Estimates for ideal, clean interfaces

According to ML-r2SCAN+rVV10, Fd-3m PrPt₂(100) grown on Fm-3m Pb(100) has a W_sep of 1.93 J/m^2.

At the ML-r2SCAN+rVV10 level, Ce(001) on an InTaO₄(−111) (wolframite type) substrate (remark: this method failed a lab check: a work of adhesion's change between two substrates) shows a W_sep of 2.87 J/m^2.

At the ML-r2SCAN+rVV10 level, Cmcm NiB(010) grown on Pm-3n Nb₃Sn(110) shows a W_sep of 3.87 J/m^2.

According to ML-r2SCAN+rVV10, Cmcm NbB(010) grown on Pbcn Mo₂C(111) has a W_sep of 4.85 J/m^2.

According to ML-r2SCAN+rVV10, P6₃/mmc Ru(10-10) grown on Cmcm V₂B₃(010) has a W_sep of 5.67 J/m^2.

At the ML-r2SCAN+rVV10 level, Pm-3m Cu3Au(100) on Pm-3n Nb3Sn(100) shows a W_sep of 3.61 J/m^2.

At the ML-r2SCAN+rVV10 level, Pm-3m SrTiO3(110) on P4/nmm LaSF(101) shows a W_sep of 1.51 J/m^2.

At the ML-r2SCAN+rVV10 level, P-3m1 Sb₂Te(0001) grown on P4₂/mnm RuO₂(110) shows a W_sep of 0.95 J/m^2.

At the ML-r2SCAN+rVV10 level, I4/m Hf₅Te₄(110) grown on Pnma Cd₂GeAs₄(001) (remark: this method failed a lab check: work of separation) shows a W_sep of 1.05 J/m^2.

At the ML-r2SCAN+rVV10 level, Ag(001) on a TiSi-ended Ti₅Si₃(0001) (Mn5Si3 type) substrate (remark: this method has passed no lab check, and failed one on pairs that react) shows a W_sep of 2.23 J/m^2.

According to ML-r2SCAN+rVV10, P6₃/mmc Ti(10-10) grown on P-3m1 Ag₂F(10-10) has a W_sep of 3.9 J/m^2.

At the ML-r2SCAN+rVV10 level, Cmcm HfSi₂(010) grown on Pnma Ba₃GeO(010) (remark: this method failed a lab check: work of separation) shows a W_sep of 1.19 J/m^2.

At the ML-r2SCAN+rVV10 level, Fm-3m TaC(100) grown on Imm2 Cu₂GeTe₃(010) shows a W_sep of 0.86 J/m^2.

According to ML-r2SCAN+rVV10, P63/mcm Zr5Si3(10-10) on Pnma SrHfO3(010) (remark: this method failed a lab check: work of separation) has a W_sep of 1.91 J/m^2.

According to ML-r2SCAN+rVV10, Fm-3m Pd(110) grown on Fm-3m Ni(100) has a W_sep of 3.66 J/m^2.

According to ML-r2SCAN+rVV10, Fm-3m NaCl(100) grown on F-43m BeTe(100) has a W_sep of 0.52 J/m^2.